Properties predicted by machine learning for possibly hypothetical materials (not calculations):

We ran ML-r²SCAN+rVV10 on Fm-3m ZrN(100) on P3121 BaZnO2(10-10) (remark: this method failed a lab check) and found that its work of separation is 1.87 J/m².
We ran ML-r²SCAN+U on a learned potential's paths on O diffusing interstitially in CeNdAl2O6 [R32] (path: the easiest) and found that its diffusion barrier is 0.54 eV.
When the (11-20) facet of Hf2Ir3In2 [R3m] is calculated with ML-r2SCAN meta-GGA, the specific surface energy is 1.74 J/m².
When an amorphous SiO2/HfO2 stack with an oxide layer whose cations are 75% niobium and 25% lutetium is calculated with ML-r2SCAN meta-GGA (remark: a learned potential made the glass; this method failed a lab check; the HfO2 is largely crystalline), the shift in threshold voltage is -0.095 V.
When GaAs (110) covered by TiGe2 is calculated with ML-r2SCAN meta-GGA, the interface energy is 0.98 J/m².
When Li3MnGe3As3S10 [P2_1/m] is calculated with ML-r2SCAN meta-GGA, the conduction-band effective mass is 0.84 m₀.
When the (121) facet of MnAl2Ga2FeCo2 [Imma] is calculated with ML-r2SCAN meta-GGA, the specific surface energy is 1.69 J/m².
When the (001) facet of SmScS3 [Pnma] (from the bulk band edges) is calculated with ML-HSE06 hybrid DFT (remark: 4f levels left out), the ionization potential is 6.28 eV.
We ran ML-r2SCAN meta-GGA on the (120) facet of AcO(OH) [Pmn2_1] and found that its specific surface energy is 0.64 J/m².
When Pd in Rh at 600 K is calculated with ML-r2SCAN meta-GGA, the ΔG_seg at grain boundaries is -0.24 eV.
We ran ML-r2SCAN meta-GGA on CrFe2Co2Ni9Rh [R3m] and found that its ΔE_f is -0.02 eV/atom.
When Y2Cu3Mn8Al6 [R-3m] is calculated with ML-r2SCAN meta-GGA, the ρ(300 K) is 93 micro-ohm cm.
When the In0.125Al0.8125Ga0.0625N/AlGaN (Al content 31.25%) interface, strained to Al0.47Ga0.53N (10−10) is calculated with ML-HSE06 + spin-orbit coupling (remark: this method failed a lab check), the E_v(In0.125Al0.8125Ga0.0625N) - E_v(Al0.3125Ga0.6875N) is -0.23 eV.
We ran ML-r2SCAN meta-GGA on Zr2Rh3Sn2 [R3m] and found that its estimated E_gap is 0.00 eV.
We ran ML-r2SCAN meta-GGA on MgIn2S4 [P2_1/m] and found that its clamped-ion permittivity ε_∞ computed with the r2SCAN functional is 5.57.
We ran ML-HSE06 hybrid DFT on the Ag_{Cu} defect in Cu2ZnSiS4 [I-42m] (remark: further charges may be stable) and found that its trap level E_t − E_v (+/0) is 0.05 eV.
When Pd5Pt4P4 [I4/m] is calculated with ML-r2SCAN meta-GGA, the plasma energy is 3.49 eV.
When the (101) surface of In2GeS [I-42d] (from the bulk band edges) is calculated with ML-r2SCAN meta-GGA, the ionization potential is 4.98 eV.
We ran ML-r²SCAN with HSE06 band edges on β-Ga2O3 (-201) covered by NiSi (remark: this method failed a lab check) and found that its Schottky barrier height for electrons is -0.04 eV.
When the H_{i} defect in SrCeAuTeSe2 [C2/m] (under the most favorable growth conditions for the defect) is calculated with ML-r²SCAN with HSE06 band edges (remark: further charges may be stable), the defect formation enthalpy with the Fermi energy at midgap is 1.54 eV.
We ran ML-r2SCAN meta-GGA on CaTeO3 [R3m] and found that its electronic dielectric constant is 3.35.
When amorphous aluminum zirconium hafnium yttrium oxynitride (Zr/(Al+Zr+Hf+Y) = 0.2, Hf/(Al+Zr+Hf+Y) = 0.09, Y/(Al+Zr+Hf+Y) = 0.04, N/(N+O) = 0.41) is calculated with ML-r2SCAN meta-GGA (remark: a learned potential made the glass), the ε(0) is 14.7.
When amorphous Li52Si35B13 oxide is calculated with ML-r²SCAN+rVV10 (remark: a learned potential made the glass), the mass per unit volume is 2.34 g/cc.
When 1L WSe2 contacted by Mo (111) is calculated with ML-r²SCAN+rVV10 with HSE06 band edges (remark: this method failed a lab check), the Schottky barrier height for electrons is 0.68 eV.
When bilayer PtTe is calculated with ML-r²SCAN+rVV10 (remark: this method failed a lab check), the work of separation is 0.712 J/m².
When the LaInO3/AgNbO3 interface, strained to CaSnO3 (001) is calculated with an ML model of a dielectric-dependent hybrid + spin-orbit coupling (remark: this method failed a lab check), the E_c(AgNbO3) - E_c(LaInO3) is -2.19 eV.
When the (110) facet of Sr3Ca5Hf8O24 [Pmc2_1] is calculated with ML-r2SCAN meta-GGA, the specific surface energy is 1.43 J/m².
We ran an ML model of the study of adsorption in HSE06 (starting from r²SCAN+rVV10's structures) on the (001) facet of Pt2GePSe2 [P2_1] and found that its HSE06 ΔE_ads(H) is -0.38 eV.
We ran ML-HSE06 hybrid DFT on a-Si0.22Sb0.07Te0.1Se0.61 (remark: a learned potential made the glass) and found that its estimated energy gap excluding band tails is 2.37 eV.
We ran ML-r2SCAN meta-GGA on the (0001) facet of Zr3Al3Zn2Ir4 [P3] and found that its work function φ is 4.18 eV.
We ran ML-r2SCAN meta-GGA on a neutral O vacancy in MgNiGe3O8 [R-3m] (O-rich) and found that its formation energy is 4.81 eV.
When 3C-SiC (100) covered by Zr2Rh is calculated with ML-r²SCAN with HSE06 band edges (remark: this method failed a lab check), the Schottky barrier height for electrons is 0.42 eV.